Estimates from a network trained on simulations for real and hypothetical materials (not first-principles results)

| Formula | Symmetry | Functional | Threshold energy for direct absorption of 1 per micrometer [eV] |
|---|---|---|---|
| Ag2Al2TeSe3 | C2 | ML-r2SCAN shifted to the HSE06 gap | 2.38 |